Estimates, from a fitted model

Table. ML-estimated thermal conductivity k [W/m·K].
BaBi2S4 (C2/m) 0.70
Ge3Sb10S6O15 1.65
Cs6ZnInGeAs5 0.55
Sn0.8Ca0.2S 0.85
Ca2CoMnSeO3 2.87
bismuth iron oxide Bi3Fe5O12 3.46
Ge0.92Sn0.08O2 18.6
cesium thallium iodide CsTlI2 (I4/mcm, no. 140) 0.352